A fitted model's guesses (not simulated directly)

crystal, symmetry, system, method, E_vac − E_VBM [eV]
O₂Zr, "P2₁3, no. 198", "(210) surface, from the bulk band edges", ML-r²SCAN, 7.08
Be₂O₇P₂, "C2/m, no. 12", "(111̄) surface, from the bulk band edges", ML-HSE06, 10.08
O₆PdPtZn₂, "P2₁/c, no. 14", "(111) surface, from the bulk band edges", ML-HSE06, 7.39
SrVO3, P-1, "(010) surface, from the bulk band edges", ML-r2SCAN+U, 3.55
LuO₆SbSr₂, "Fm3̄m, no. 225", "(100) surface, from the bulk band edges", ML-HSE06, 5.75
HfMoO₈Sc₂, "Cmmm, no. 65", "(112) surface, from the bulk band edges", ML-HSE06, 7.93
AlO₅RhZr, "Pca2₁, no. 29", "(110) surface, from the bulk band edges", ML-HSE06, 6.45
H₂Se₃Si₂, "P6₁, no. 169", "(112̄0) surface, from the bulk band edges", ML-HSE06, 6.64
Be27PoS26, R3m, "(11-26) surface, from the bulk band edges", ML-HSE06, 5.79
AlB2P2N, P3m1, "(11-20) surface, from the bulk band edges", ML-HSE06, 5.30
Hg₂MnPS₄, "Pmn2₁, no. 31", "(010) surface, from the bulk band edges", ML-r²SCAN, 5.80
AlBBeS₄, "I4̄, no. 82", "(102) surface, from the bulk band edges", ML-HSE06, 7.37
C₂S₅Sr₂, "P2₁/c, no. 14", "(100) surface, from the bulk band edges", ML-HSE06, 5.88
As₂BaMg₂, "I4/mmm, no. 139", "(001) surface, from the bulk band edges", ML-HSE06, 2.20
Ag2SiSe3, Cmc21, "(010) surface, from the bulk band edges", ML-HSE06, 5.99
CrO₃Sb, "Pnma, no. 62", "(001) surface, from the bulk band edges", ML-r2SCAN+U, 4.89
KO₃V, "Pbcm, no. 57", "(104) surface, from the bulk band edges", ML-HSE06, 8.56
La₃O₂RhS₃, "Pnma, no. 62", "(013) surface, from the bulk band edges", ML-HSE06, 4.28
O₉Sc₂SrTa₂, "Aea2, no. 41", "(011) surface, from the bulk band edges", ML-HSE06, 7.45
La₂S₆Y, "Pmc2₁, no. 26", "(010) surface, from the bulk band edges", ML-r²SCAN, 5.46
Ga₂SeTe₂, "I4₁md, no. 109", "(110) surface, from the bulk band edges", ML-HSE06, 5.65
Ba3V2S8, R-3m, "(10-11) surface, from the bulk band edges", ML-HSE06, 5.00
AgNa₃O₇P₂, "C222₁, no. 20", "(001) surface, from the bulk band edges", ML-HSE06, 5.96
Ag₂GeS₄Sr, "I4̄2m, no. 121", "(102) surface, from the bulk band edges", ML-HSE06, 5.16